Estimates for ideal, clean interfaces

P6/mmm NdGa2(10-12) on Fm-3m Pb(111) was studied in surrogate r²SCAN+rVV10, where its interfacial work of separation equals 1.5 J/m².
Fm-3m Pd(111) on Pm-3m FeCo(110) was studied in surrogate r²SCAN+rVV10, where its interfacial work of separation equals 4.12 J/m².
a film of inverse perovskite Ti3InN (111) on rhombohedral Sb2Te3 (0001) was studied in surrogate r²SCAN+rVV10 (remark: this method failed a lab check: work of separation), where its interfacial work of separation equals 1.78 J/m².
Ta (110)/C49-structured ZrSi2 (001) was studied in surrogate r²SCAN+rVV10 (remark: this method has passed no lab check, and failed one on pairs that react), where its interfacial work of separation equals 3.74 J/m².
a film of cubic LaPb3 (110) on tetragonal Ta3B2 (100) was studied in surrogate r²SCAN+rVV10, where its interfacial work of separation equals 2.31 J/m².
a film of cubic ZrO2 (111) on rhombohedral RbHoS2 (0001) was studied in surrogate r²SCAN+rVV10, where its interfacial work of separation equals 0.19 J/m².
a film of FeB-type TiB (101) on rutile-type IrO2 (110) was studied in surrogate r²SCAN+rVV10, where its interfacial work of separation equals 5.61 J/m².
a film of 3C-Ag (110) on trigonal HfTe2 (0001) was studied in surrogate r²SCAN+rVV10, where its interfacial work of separation equals 0.85 J/m².
Within surrogate r²SCAN+rVV10, a film of orthorhombic ScGe (111) on B2 PrHg (100) is found to have an interfacial work of separation of 1.93 J/m².
TiAl (101)/B-terminated CuAl2-structured W2B (001) was studied in surrogate r²SCAN+rVV10 (remark: this method has passed no lab check, and failed one on pairs that react), where its interfacial work of separation equals 4.37 J/m².
Fm-3m LiI(100) on Fdd2 Sr3P4(100) was studied in surrogate r²SCAN+rVV10, where its interfacial work of separation equals 0.68 J/m².
R3m NiS(02-21) on P63/mmc MoSe2(0001) was studied in surrogate r²SCAN+rVV10 (remark: this method failed a lab check: work of separation), where its interfacial work of separation equals 0.35 J/m².